Formula & Space group & Functional & Modulus of elasticity in tension [GPa] \\
\hline
Sr3Pt8 & Immm & ML-DFT (r2SCAN) & 140 \\
barium calcium chloride (BaCaCl$_{4}$) & I4$_{1}$/a, tetragonal & ML-r2SCAN+rVV10 & 30.7 \\